Values estimated by a neural network:

[ML-r2SCAN+rVV10 with HSE06 band edges] 1L ZrNCl/Pd(100) interface (remark: this method failed a lab check): barrier height ΦBn = 0.20 eV
[ML-r2SCAN+rVV10 with HSE06 band edges] 1L MoSe2/Pb(111) interface (remark: this method failed a lab check): barrier height ΦBn = 0.48 eV
[ML-r2SCAN+rVV10 with HSE06 band edges] 1L MoSSe (Se side down)/Mg(10-10) interface (remark: this method failed a lab check): barrier height ΦBn = 0.55 eV
[ML-r2SCAN+rVV10 with HSE06 band edges] monolayer SnS on ZrSiS (remark: this method failed a lab check): barrier height ΦBn = 1.63 eV
[ML-r2SCAN+rVV10 with HSE06 band edges] monolayer WSe2 on Ag(111) (remark: this method failed a lab check): barrier height ΦBn = 0.53 eV
[ML-r2SCAN+rVV10 with HSE06 band edges] monolayer Bi2Se3 on Mo(110) (remark: this method failed a lab check): barrier height ΦBn = -0.48 eV
[ML-r2SCAN+rVV10 with HSE06 band edges] 1L PdSe2/Ag(110) interface (remark: this method failed a lab check): barrier height ΦBn = 0.69 eV
[ML-r2SCAN+rVV10 with HSE06 band edges] 1L HfS2/IrO2(110) interface (remark: this method failed a lab check): barrier height ΦBn = 0.98 eV
[ML-r2SCAN+rVV10 with HSE06 band edges] 1L MoSe2/Pb(100) interface (remark: this method failed a lab check): barrier height ΦBn = 0.52 eV
[ML-r2SCAN+rVV10 with HSE06 band edges] 1L PtSe2/IrO2(110) interface (remark: this method failed a lab check): barrier height ΦBn = 1.06 eV
[ML-r2SCAN+rVV10 with HSE06 band edges] 1L phosphorene/Cd(0001) interface (remark: this method failed a lab check): barrier height ΦBn = 0.28 eV
[ML-r2SCAN+rVV10 with HSE06 band edges] 1L MoSSe (S side down)/Al(111) interface (remark: this method failed a lab check): barrier height ΦBn = 0.28 eV
[ML-r2SCAN+rVV10 with HSE06 band edges] 1L SnS2/WSi2(110) interface (remark: this method failed a lab check): barrier height ΦBn = 0.37 eV
[ML-r2SCAN+rVV10 with HSE06 band edges] monolayer MoS2 on Ta2Se (remark: this method failed a lab check): barrier height ΦBn = 0.15 eV
[ML-r2SCAN+rVV10 with HSE06 band edges] 1L WS2/Cu3Au(111) interface (remark: this method failed a lab check): barrier height ΦBn = 0.60 eV
[ML-r2SCAN+rVV10 with HSE06 band edges] 1L HfS2/Ag(110) interface (remark: this method failed a lab check): barrier height ΦBn = 0.23 eV
[ML-r2SCAN+rVV10 with HSE06 band edges] monolayer antimonene on Ir(100) (remark: this method failed a lab check): barrier height ΦBn = 1.00 eV
[ML-r2SCAN+rVV10 with HSE06 band edges] 1L α-In2Se3 (octahedral In down)/Au(111) interface (remark: this method failed a lab check): barrier height ΦBn = -0.43 eV
[ML-r2SCAN+rVV10 with HSE06 band edges] monolayer PdS2 on ZrC(100) (remark: this method failed a lab check): barrier height ΦBn = 0.53 eV
[ML-r2SCAN+rVV10 with HSE06 band edges] 1L BiOI/IrO2(110) interface (remark: this method failed a lab check): barrier height ΦBn = 0.02 eV
[ML-r2SCAN+rVV10 with HSE06 band edges] 1L PtSe2/PtTe interface (remark: this method failed a lab check): barrier height ΦBn = 0.84 eV
[ML-r2SCAN+rVV10 with HSE06 band edges] 1L PtSe2/VTe2 interface (remark: this method failed a lab check): barrier height ΦBn = 0.81 eV
[ML-r2SCAN+rVV10 with HSE06 band edges] monolayer MoSi2N4 on TaN(100) (remark: this method failed a lab check): barrier height ΦBn = -0.15 eV
[ML-r2SCAN+rVV10 with HSE06 band edges] monolayer SnS on Ni(111) (remark: this method failed a lab check): barrier height ΦBn = 0.77 eV
[ML-r2SCAN+rVV10 with HSE06 band edges] 1L PtSe2/TaC(100) interface (remark: this method failed a lab check): barrier height ΦBn = 0.58 eV
[ML-r2SCAN+rVV10 with HSE06 band edges] 1L SnS/Cd(10-10) interface (remark: this method failed a lab check): barrier height ΦBn = 0.84 eV
[ML-r2SCAN+rVV10 with HSE06 band edges] 1L WSSe (Se side down)/Zn(0001) interface (remark: this method failed a lab check): barrier height ΦBn = 0.84 eV
[ML-r2SCAN+rVV10 with HSE06 band edges] 1L h-BN/HfTe2 interface (remark: this method failed a lab check): barrier height ΦBn = 3.75 eV
[ML-r2SCAN+rVV10 with HSE06 band edges] 1L MoSSe (S side down)/Sc(10-10) interface (remark: this method failed a lab check): barrier height ΦBn = 0.90 eV
[ML-r2SCAN+rVV10 with HSE06 band edges] 1L PdS2/Co(10-10) interface (remark: this method failed a lab check): barrier height ΦBn = 0.88 eV
[ML-r2SCAN+rVV10 with HSE06 band edges] monolayer GaSe on Ni(100) (remark: this method failed a lab check): barrier height ΦBn = 0.94 eV